None of the values below was calculated or measured; each is a machine-learned estimate of what the named method would yield. Some random noise has been added.

The ML-r²SCAN+rVV10 value of the work of separation (relaxed, with the impurity staying on whichever surface gives the lower energy) for Cu(111)/TaN-ended TaN(11-21) (ε-TaN structure) with 7.1 sulfur atoms per square nanometre between film and substrate (remark: this method has passed no lab check, and failed one on pairs that react) is 1.6 J m-2.
Applied to Pb(111) in contact with TaN(10-10) (tungsten carbide structure) across an interface containing magnesium impurities at 8.3e14 cm⁻² (remark: not checked against measurements), ML-DFT-r2SCAN gives the relaxed work of separation (cost per unit area of detaching the film, with the impurity on the more favourable face) as about 1.0 J m-2.
The relaxed film-substrate work of separation obtained with ML-DFT-r2SCAN for TiSi(110) (FeB structure) coated with Au(001), with aluminum at 0.54 monolayer coverage at the boundary (remark: not checked against measurements) is 1.9 J m-2.
We report the ML-DFT-r2SCAN work of separation for an overlayer of AgMg(110) on GaN(10-10) (wurtzite structure) with 6.1e14 atoms/cm² of chlorine at the buried interface (remark: not checked against measurements) as 0.48 J m-2.
